Surrogate-model predictions

formula	method	remark	ideal work of separation [J/m^2]
rhombohedral ZnPtF6(01-12) deposited on monoclinic BiO2(11-1)	ML-r2SCAN+rVV10	-	0.23
rutile RuO2(110) deposited on α-V3S(110)	ML-r2SCAN+rVV10	-	4.17
C15 PrMg2(100) deposited on tetragonal MgH2(110)	ML-r2SCAN+rVV10	this method failed a lab check: work of separation	1.29
tetragonal TlInSe2(100) deposited on orthorhombic La3TaO7(110)	ML-r2SCAN+rVV10	-	0.57